Q: What does ML-r²SCAN give for Nb₃La on an a-SiO₂ substrate (remark: a learned potential made the glass)?
A: The unrelaxed work of separation is 2.09 J/m².

Task: estimate the ML-r²SCAN result for crystalline MoScC₂ on an a-HfO₂ substrate (remark: a learned potential made the glass).
Answer: unrelaxed work of separation 2.14 J/m²

Q: What does ML-r²SCAN give for Tc₃Y on an a-ZrO₂ substrate, with 7 O/nm² at the interface (remark: a learned potential made the glass)?
A: The unrelaxed work of separation is 3.73 J/m².

Q: What does ML-r²SCAN give for crystalline Ru₃W on an a-Al₂O₃ substrate, with 7 O/nm² at the interface (remark: a learned potential made the glass)?
A: The unrelaxed work of separation is 1.53 J/m².

Q: What does ML-r²SCAN give for Tl₃Sn on an a-HfO₂ substrate (remark: a learned potential made the glass)?
A: The unrelaxed work of separation is 0.30 J/m².

Task: estimate the ML-r²SCAN result for Os₃Ni on an a-HfO₂ substrate (remark: a learned potential made the glass).
Answer: unrelaxed work of separation 2.16 J/m²

Q: What does ML-r²SCAN give for Zn₃Sc on an a-Al₂O₃ substrate (remark: a learned potential made the glass)?
A: The unrelaxed work of separation is 1.97 J/m².

Q: What does ML-r²SCAN give for Hf₃Ni on an a-ZrO₂ substrate, with 7 O/nm² at the interface (remark: a learned potential made the glass)?
A: The unrelaxed work of separation is 3.79 J/m².

Q: What does ML-r²SCAN give for WY on an a-Al₂O₃ substrate, with 2 O/nm² at the interface (remark: a learned potential made the glass)?
A: The unrelaxed work of separation is 3.38 J/m².

Task: estimate the ML-r²SCAN result for NiV on amorphous ZrO2 (remark: a learned potential made the glass).
Answer: unrelaxed work of separation 3.00 J/m²

Q: What does ML-r²SCAN give for crystalline V₃ScN₄ on an a-HfSiO₄ substrate (remark: a learned potential made the glass)?
A: The unrelaxed work of separation is 1.08 J/m².

Task: estimate the ML-r²SCAN result for crystalline CuTiN₂ on an a-ZrO₂ substrate, with 4.5 O/nm² at the interface (remark: a learned potential made the glass).
Answer: unrelaxed work of separation 3.91 J/m²

Task: estimate the ML-r²SCAN result for crystalline Cr₃Rh on an a-Al₂O₃ substrate (remark: a learned potential made the glass).
Answer: unrelaxed work of separation 2.55 J/m²

Task: estimate the ML-r²SCAN result for largely disordered IrSc on an a-HfO₂ substrate (remark: a learned potential made the glass).
Answer: unrelaxed work of separation 4.41 J/m²

Q: What does ML-r²SCAN give for crystalline Ir₃Pt on an a-Al₂O₃ substrate, with 7 O/nm² at the interface (remark: a learned potential made the glass)?
A: The unrelaxed work of separation is 1.36 J/m².

Task: estimate the ML-r²SCAN result for crystalline TaWN₂ on an a-SiO₂ substrate (remark: a learned potential made the glass).
Answer: unrelaxed work of separation 0.63 J/m²

Task: estimate the ML-r²SCAN result for GaLa on an a-HfO₂ substrate (remark: a learned potential made the glass).
Answer: unrelaxed work of separation 2.77 J/m²

Q: What does ML-r²SCAN give for Tc3Ni on amorphous ZrO2 with 7 O/nm² between them (remark: a learned potential made the glass)?
A: The unrelaxed work of separation is 2.60 J/m².

Q: What does ML-r²SCAN give for crystalline Mo on an a-ZrO₂ substrate (remark: a learned potential made the glass)?
A: The unrelaxed work of separation is 2.42 J/m².

Q: What does ML-r²SCAN give for crystalline Mo₃AlC₄ on an a-ZrO₂ substrate (remark: a learned potential made the glass)?
A: The unrelaxed work of separation is 2.30 J/m².

Task: estimate the ML-r²SCAN result for AuCu on an a-HfO₂ substrate (remark: a learned potential made the glass).
Answer: unrelaxed work of separation 0.93 J/m²

Q: What does ML-r²SCAN give for crystalline Ni₃Rh on an a-HfSiO₄ substrate (remark: a learned potential made the glass)?
A: The unrelaxed work of separation is 0.91 J/m².

Task: estimate the ML-r²SCAN result for Ga₃Ti on an a-HfO₂ substrate (remark: a learned potential made the glass).
Answer: unrelaxed work of separation 1.18 J/m²

Q: What does ML-r²SCAN give for crystalline ReTiN₂ on an a-HfO₂ substrate, with 7 O/nm² at the interface (remark: a learned potential made the glass)?
A: The unrelaxed work of separation is 4.27 J/m².